Estimates, from a fitted model

ML-estimated bulk modulus [GPa]:
In0.8Yb0.2GaMgO4 | 165
CdCr₁.₇Mo₀.₃S₄ | 100
Re₀.₁₂W₀.₈₈B₂ | 344
RbNa3(MoO3)2 | 61
Ga0.04Al0.96 | 76
CoLiO₄Ta (No. 148) | 128
CdPb2O2I2 | 27.1
Al₂P | 74
WH₃ | 135
YAs₃Al | 71
Cd₁.₀₅Te₀.₈₅Se₀.₁₅ | 43.0
Nd₃GaS₅O | 85
Au₆Pb₅ | 72
CoBr | 23.3
Al₀.₉₅Ga₀.₀₅ | 77
Cs₃LiTaNiO₁₀ | 36.1
CsSrVO₄ | 45.8
PtBe₂₂ | 143
Be3Al1.95Cr0.05Si6O18 | 175
SrLiCl₃ | 33.6
TaNbFe₂O₈ | 200
ZnSe₀.₂₅S₀.₇₅ | 74
ZnSc₂O₄ | 173
DyGe2Rh2 | 137